hexagonal Ba3Cu10Sr2Te15 (space group P-6c2, #188) by ML-r2SCAN+rVV10 -> E_f -0.69 eV/atom
Ti3Fe4Si (space group Im-3m) by ML-r²SCAN -> E_f -0.36 eV/atom